Surrogate-model predictions

When Fm-3m ScSb(100)/P6₂22 NbGe₂(10-10) is calculated with ML-predicted r2SCAN+rVV10, the separation work is 1.5 J/m^2. We ran ML-predicted r2SCAN+rVV10 on Fm-3m Th(111) on I41/amd YPO4(100) (remark: this method failed a lab check: work of separation) and found that its separation work is 1.2 J/m^2. We ran ML-predicted r2SCAN+rVV10 on Fd-3m YRh₂(111)/Pm-3m PdCu₃(111) and found that its separation work is 3.3 J/m^2. We ran ML-predicted r2SCAN+rVV10 on P6/mmm SrPd5(0001) on P42/mnm TaO2(110) and found that its separation work is 1.9 J/m^2. We ran ML-predicted r2SCAN+rVV10 on P6₃/mmc InGaO₃(0001)/Fm-3m Xe(111) and found that its separation work is 0.2 J/m^2. When the interface between CuPd(110) and layered boron nitride-type BN(0001) is calculated with ML-predicted r2SCAN+rVV10 (remark: this method failed its lab check), the ideal work of separation (W_sep) is 0.5 J/m^2. When Pm-3m RuAl(111)/Pm-3m VTc(110) is calculated with ML-predicted r2SCAN+rVV10, the separation work is 5 J/m^2. We ran ML-predicted r2SCAN+rVV10 on Fm-3m Pd(110) on F-43m GaAs(111)A (remark: this method failed a lab check: work of separation) and found that its separation work is 3.1 J/m^2. We ran ML-predicted r2SCAN+rVV10 on the interface between Cd(0001) and V-terminated V₃Si(001) (remark: this method has passed no lab check, and failed one on pairs that react) and found that its ideal work of separation (W_sep) is 2.3 J/m^2. We ran ML-predicted r2SCAN+rVV10 on Pm-3m SmRh(111)/Fd-3m LaPt₂(111) and found that its separation work is 3 J/m^2. When Cmc21 BaMgF4(010) on I-42m Cu2CdGeSe4(103) is calculated with ML-predicted r2SCAN+rVV10, the separation work is 0.3 J/m^2. When Fm-3m ErAs(100) on Pnnm RuAs2(010) is calculated with ML-predicted r2SCAN+rVV10 (remark: this method failed a lab check: work of separation), the separation work is 1.1 J/m^2.